Approximate values: calculated results with some random noise added.

Approximate r²SCAN predicts the lowest energy found relative to the nearest-neighbour configuration for defects 3.85 Å apart in charge state -1 for Y at the Al position paired with Ca at the Al position in corundum (Al2O3) to be about 0.1 eV.
The approximate r²SCAN functional places the lowest energy found relative to the nearest-neighbour configuration for defects 4.98 Å apart in charge state +1 for a vacant O site paired with Y at the Hf position in monoclinic HfO2 (P2_1/c) at 0.36 eV.
Evaluating the lowest energy found relative to the nearest-neighbour configuration for defects 4.56 Å apart in charge state 0 for Al at the Zn position paired with Ag at the Zn position in ZnO with approximate r²SCAN gives 0.4 eV.
Estimated lowest energy found relative to the nearest-neighbour configuration for defects 3.61 Å apart in charge state 0 for Sc at the Si position paired with N at the C position in 4H-SiC (P6_3mc) (approximate r²SCAN): 0.91 eV.
For the lowest energy found relative to the nearest-neighbour configuration for defects 4.54 Å apart in charge state -1 of Nb at the Hf position paired with Mg at the Hf position in monoclinic HfO2, approximate r²SCAN yields about 0.30 eV.
With the approximate r²SCAN functional, the lowest energy found relative to the nearest-neighbour configuration for defects 4.34 Å apart in charge state +4 for Mo at the In position paired with F at the O position in cubic In2O3 works out to 0.02 eV.
As for Cl at the O position paired with Ca at the Ga position in monoclinic Ga2O3, the lowest energy found relative to the nearest-neighbour configuration for defects 4.4 Å apart in charge state 0 with approximate r²SCAN comes out at 0.41 eV.
Within the approximate r²SCAN approximation, the lowest energy found relative to the nearest-neighbour configuration for defects 4.41 Å apart in charge state +1 for F at the O position paired with Al at the Sc position in cubic Sc2O3 takes the value about -0.07 eV.
Approximate r²SCAN predicts the lowest energy found relative to the nearest-neighbour configuration for defects 4.56 Å apart in charge state +1 for S at the O position paired with Cl at the O position in ZnO to be about -0.08 eV.
The approximate r²SCAN number for the lowest energy found relative to the nearest-neighbour configuration for defects 4.4 Å apart in charge state -2 of C on O's site next to Hf on Zr's site in monoclinic ZrO2 (P21/c) is 0.0 eV.
